Si (111) contacted by CrB, with interfacial Y by ML-r²SCAN → interface energy 1.03 J/m²
BAs (001) contacted by YSn3 by ML-r²SCAN → interface energy 0.03 J/m²
BAs (110) contacted by TiGa3 by ML-r²SCAN → interface energy 1.27 J/m²
Co on ZnO(10-10) by ML-r²SCAN → interface energy 2.46 J/m²
Si (001) contacted by Ta2Co, with interfacial B by ML-r²SCAN → interface energy 0.38 J/m²
AlP (110) contacted by C49-TiSi2 by ML-r²SCAN → interface energy 1.20 J/m²
3C-SiC (001) contacted by MgRh by ML-r²SCAN → interface energy 1.12 J/m²
AlGaSb2 (001) contacted by Er3Si5 by ML-r²SCAN → interface energy 0.34 J/m²